Properties predicted by machine learning.

* In5Tb3Te12 (P21/m, No. 11): ML-HSE06 (remark: without LO-TO splitting) top optical phonon 196 cm-1
* Na2Ge(TeO4)2 (P-1): ML-r2SCAN (remark: without LO-TO splitting) top optical phonon 817 cm-1